These calculated values have been blurred a little, so none is exact

Compound, System, Theory, Transition level above valence band (-2/-3) [eV]
polar orthorhombic HfO2, substitutional Ti on the Hf site immediately neighbouring a single Sc atom replacing Hf, approximate HSE06, 6.11